Read every value below as a machine-learned estimate of what the stated method would give, not as a calculation or measurement. Some random noise has been added.

The estimated HSE06 number for the neutral-pair binding energy (positive when the pair is more stable than its separate neutral parts) of In2O3 (Ia-3) containing C at an interstitial site and substitutional Mn on the In site as nearest neighbours is 1.3 eV.
We consider a pair of adjacent defects in HfSiO4 (I41/amd) comprising Bi on the O sublattice and a single O interstitial (remark: all defects neutral), for which the estimated HSE06 defect-defect binding energy is about 3.2 eV.
Estimated HSE06 pairing energy (isolated neutral defects minus neutral pair, positive if bound) for the centre in MoS2 (P63/mmc) resulting from the capture of an extra C atom between lattice sites by a vacancy on the S sublattice: 2.2 eV.
Turning to Ru at an interstitial site taken up by a vacancy left by a missing Zn atom in zinc-blende ZnTe, the estimated HSE06 binding energy (drop in energy from two distant neutral defects to one neutral pair) amounts to about 3.1 eV.
For the pairwise binding energy for a pair of adjacent defects in Si2N2O comprising the O interstitial and a single Li atom replacing Si (remark: all defects neutral), the estimated HSE06 value is 2.8 eV.
Entry for the O monovacancy and substitutional P on the Si site side by side in zircon, ZrSiO4 (remark: all defects neutral): estimated HSE06 pair binding energy = about 1.1 eV.
If you need the binding energy for a single B interstitial paired with substitutional H on the O site at nearest-neighbour distance in rock-salt MgO (remark: all defects neutral), estimated HSE06 gives 4.53 eV.
The pairwise binding energy that estimated HSE06 assigns to an extra H atom between lattice sites and an extra F atom between lattice sites side by side in zinc-blende GaAs (remark: all defects neutral) is 2.1 eV.
Evaluating the neutral complex binding energy for monolayer MoS2 containing an extra W atom on the monolayer and Cu occupying one Mo site as nearest neighbours with estimated HSE06 gives about 5.6 eV.
For a pair of adjacent defects in monolayer WSe2 comprising one F atom in place of a host Se atom and Te substituting for Se, the neutral complex binding energy at the estimated HSE06 level of theory is 0.4 eV.
For a complex of Ni on the Si sublattice and the W_Si substitutional defect at nearest-neighbour separation in zircon, ZrSiO4, we find the estimated HSE06 binding energy (energy released when two neutral defects form a neutral pair) to be 2.1 eV.
